Estimates, from a fitted model

Columns: ML-estimated static dielectric constant; ML-estimated Debye temperature [K]; ML-estimated band-gap energy [electron volts]
SrFe6BiBrO11: 18.2, 387, 1.67
Cs3AlO3: 10.3, 193, 4.23
AgTa0.73Nb0.27O3: 339, 365, 2.94
Ca4GdLa3O10: 23.6, 421, 5.46
TiGeO4: 33.3, 675, 3.48
Sr3In2O6 (I4/mmm, tetragonal): 19.5, 344, 3.11
NdYV2W3O17: 12.4, 335, 2.98
ErTcBr4Cl3: 5.9, 140, 1.81
NaLaZrO4: 24.1, 434, 5.24
Eu3Cr4O12: 18.4, 497, 1.11
Yb6Al4Si4O23: 12.6, 546, 4.24
KLiMo3O10: 10.0, 291, 3.44
NI3: 6.6, 102, 1.57
Li2CaSi2O6: 7.4, 639, 7.62
AgPMoTeO8: 15.3, 287, 3.12
Ba3CoO12Ta3: 26.7, 380, 2.79
Ca2Al2PdI2Cl10: 4.83, 167, 2.57
KBiTeSO8: 18.8, 299, 3.08
YbCrS3: 18.0, 332, 0.96
La2ZrZnO6: 30.0, 418, 4.63
Si2Ta2Pb2W2O17: 39.1, 335, 3.36
Pb0.85Cd0.15F2 (Fm-3m, cubic): 27.2, 218, 5.43
Sr9Pr2B6TeO23: 12.4, 387, 4.59
Sr4LaB3O10: 11.2, 399, 5.86